Estimates, from a fitted model

ML-estimated bulk modulus [GPa]:
FeBrO (Pmmn, No. 59): 33
EuRh4Pd: 170
Ba₀.₉₂Ni₄Sb₅.₄₁Sn₆.₅₉ (Im3̄, No. 204): 80
Zn₆Te₃Br₂O₁₂: 50
Ba₂CoTaO₆ (barium cobalt tantalum oxide) (P2₁/c, No. 14): 160
Hf₀.₉₄Ta₀.₀₆C₀.₈₂ (hafnium tantalum carbide): 230
SmHSeO₅: 77
Be₃Al₁.₉₃Cr₀.₀₇Ge₆O₁₈: 160